Estimated by a model fitted to DFT

Within ML-r2SCAN+rVV10, MgPd(110) (Pm-3m) grown on MoO2(10-1) (P2_1/c) is found to have an ideal work of separation (W_sep) of 1.6 J/m2.